Neural-network predictions (not calculations):

With ML-r2SCAN, we obtain for Ca₂NiPt₃Ge₄ (P4̄m2, No. 115) a shear modulus of elasticity of 28.1 GPa. With ML-HSE06, we obtain for RhIrSe₃ (Pna2₁, No. 33) an estimated band gap of 0.63 eV. Calculations on the (1 1 1) LiZnGa surface (Pmmm, No. 47) with ML-r2SCAN yield a workfunction of 3.60 eV. Calculations on Yb₁₂Pr₄SeBr₂₄O₃ (Pm, No. 6) (temperature: 300 K) with ML-r2SCAN yield an isotopically pure lattice thermal conductivity of 0.48 W m⁻¹ K⁻¹. With ML-r2SCAN, we obtain for the (112̄0) Mn₄IrRh₇W₄ surface (R3, No. 146) a workfunction of 4.32 eV. Calculations on R-3m BaGeF6(01-12) on P63/mmc MoTe2(0001) with ML-r2SCAN+rVV10 (remark: this method failed a lab check) yield a separation work of 0.26 J/m^2. With ML-HSE06, on the structure from r2SCAN, we obtain for TlPaF₆ (R3̄m, No. 166) an optical dielectric constant ε∞ calculated with HSE06 of 2.45. Calculations on the (2 1 0) MgY₂S₄ surface (Fd3̄m, No. 227) with ML-r2SCAN yield a surface energy γ of 0.82 J/m^2. Calculations on ZnCd3Se4 (Pca21) (at 300 K) with ML-r2SCAN+rVV10 yield an isotopically pure lattice thermal conductivity of 4.0 W m⁻¹ K⁻¹. With ML-HSE06, we obtain for a bismuth self-interstitial in BiN (P6₃mc, No. 186) (remark: further charges may be stable) an E(0/+) - E_VBM of 0.75 eV. With ML-r2SCAN+rVV10, we obtain for amorphous GaAlZrOx (Ga:Al:Zr = 59:23:18) (remark: a learned potential made the glass) a ρ of 4.82 g/cm3. Calculations on hexagonal BeO (112̄0) on top of hexagonal Li₃P (101̄0) with ML-r2SCAN+rVV10 with HSE06 band edges yield a valence band offset of BeO with respect to Li₃P of -4.75 eV. Calculations on K₃B₆W₃ClO₂₆ (Pnnm, No. 58) with ML-HSE06 yield an estimated band gap of 4.25 eV. With ML-r2SCAN+rVV10, we obtain for the (1 1 0) CoCdGe₂As₄ surface (I4̄2m, No. 121) a surface energy γ of 0.73 J/m^2. With ML-HSE06+SOC, we obtain for the junction between In₀.₅Al₀.₁₂₅Ga₀.₃₇₅As and Al₀.₆₈₇₅Ga₀.₃₁₂₅Sb grown on AlSb(001) (remark: this method failed a lab check) a conduction band offset of Al₀.₆₈₇₅Ga₀.₃₁₂₅Sb with respect to In₀.₅Al₀.₁₂₅Ga₀.₃₇₅As of 1.25 eV. With ML-r2SCAN+rVV10, we obtain for the (101̄0) Na₂CdGeS₄ surface (R3̄c, No. 167) an ionisation energy of 5.01 eV.